Machine-learning estimates for materials that may not exist (not calculations).

ML-r²SCAN+rVV10 run on monolayer ZrNCl/ZrTe2 finished: work of separation without relaxation = 0.21 J/m^2
ML-r²SCAN+rVV10 run on monolayer MoTe2 on TaSe2 finished: work of separation without relaxation = 0.34 J/m^2
ML-r²SCAN+rVV10 run on monolayer WSSe (Se side down) on HfSiS finished: work of separation without relaxation = 0.30 J/m^2
ML-r²SCAN+rVV10 run on monolayer ZrNCl on Cd(0001) finished: work of separation without relaxation = 0.36 J/m^2
ML-r²SCAN+rVV10 run on monolayer GaS/Cr(100) finished: work of separation without relaxation = 4.68 J/m^2
ML-r²SCAN+rVV10 run on monolayer MoSi2N4/Nb2CS2 finished: work of separation without relaxation = 0.33 J/m^2
ML-r²SCAN+rVV10 run on monolayer PtTe2/VTe2 finished: work of separation without relaxation = 0.30 J/m^2
ML-r²SCAN+rVV10 run on monolayer antimonene on NiSi2(111) finished: work of separation without relaxation = 0.79 J/m^2
ML-r²SCAN+rVV10 run on monolayer BiOI on Ag(100) finished: work of separation without relaxation = 0.50 J/m^2
ML-r²SCAN+rVV10 run on monolayer MoS2/Td-WTe2 finished: work of separation without relaxation = 0.27 J/m^2
ML-r²SCAN+rVV10 run on monolayer GaTe/NiSi2(111) finished: work of separation without relaxation = 0.31 J/m^2
ML-r²SCAN+rVV10 run on monolayer WSi2N4 on Sb(0001) finished: work of separation without relaxation = 0.25 J/m^2
ML-r²SCAN+rVV10 run on monolayer antimonene/Ti(10-10) finished: work of separation without relaxation = 5.03 J/m^2
ML-r²SCAN+rVV10 run on monolayer SnS2/Mg(10-10) finished: work of separation without relaxation = 7.20 J/m^2
ML-r²SCAN+rVV10 run on monolayer MoSe2/Cr(110) finished: work of separation without relaxation = 1.64 J/m^2
ML-r²SCAN+rVV10 run on monolayer PdS2/Mo(111) finished: work of separation without relaxation = 5.35 J/m^2
ML-r²SCAN+rVV10 run on monolayer ZrSe2 on NbN(100) finished: work of separation without relaxation = 1.42 J/m^2
ML-r²SCAN+rVV10 run on monolayer ZrSe3/ZrSiSe finished: work of separation without relaxation = 0.34 J/m^2
ML-r²SCAN+rVV10 run on monolayer Bi2Se3/Pb(100) finished: work of separation without relaxation = 0.41 J/m^2
ML-r²SCAN+rVV10 run on monolayer Bi2Se3 on Cu(110) finished: work of separation without relaxation = 1.64 J/m^2
ML-r²SCAN+rVV10 run on monolayer PbI2 on ZrSiSe finished: work of separation without relaxation = 0.21 J/m^2
ML-r²SCAN+rVV10 run on monolayer HfSe2/Au(110) finished: work of separation without relaxation = 0.74 J/m^2
ML-r²SCAN+rVV10 run on monolayer ZrS3/Ru(0001) finished: work of separation without relaxation = 2.99 J/m^2
ML-r²SCAN+rVV10 run on monolayer antimonene/TaC(100) finished: work of separation without relaxation = 0.86 J/m^2